Surrogate-model predictions

Q: What does ML-estimated HSE06 give for O at an interstitial site and the Ag-on-Si substitution side by side in β-Si3N4?
A: The binding energy (positive if they attract) (Ag_Si(0) + O_i(0) → Ag_Si–O_i(0)) is 1.03 eV.

Q: What does surrogate HSE06 give for the Cl_S-O_S pair in zinc-blende ZnS?
A: The binding energy (positive if they attract) (Cl_S(+1) + O_S(0) → Cl_S–O_S(+1)) is 0.15 eV.

Q: What does surrogate HSE06 give for a Na atom at an interstitial site beside a P_O substitution in alpha-quartz SiO2?
A: The binding energy (positive if they attract) (P_O(-1) + Na_i(+1) → P_O–Na_i(0)) is 1.48 eV.

Q: What does ML-estimated HSE06 give for an Y_Hf substitution beside indium replacing a hafnium atom in monoclinic HfO2?
A: The charge-neutral pair binding energy is 1.06 eV.

Q: What does estimated HSE06 give for the Re_B-H_i pair in cubic BN?
A: The association energy for Re_B(+1) + H_i(+1) → Re_B–H_i(+2) is 0.17 eV.

Task: estimate the ML-estimated HSE06 result for the La_Hf-Zn_Si complex in hafnon, HfSiO4.
Answer: charge-neutral pair binding energy 0.72 eV

Task: estimate the ML-predicted HSE06 result for the La_Ga substitutional defect as a nearest neighbour of the V_Ga defect in β-Ga2O3 in C2/m.
Answer: binding energy in the neutral charge state 1.34 eV

Q: What does ML-predicted HSE06 give for a H atom at an interstitial site beside a Be atom occupying a Sn site in α-SnO in P4/nmm?
A: The binding energy of the pair in charge state 0 is 0.81 eV.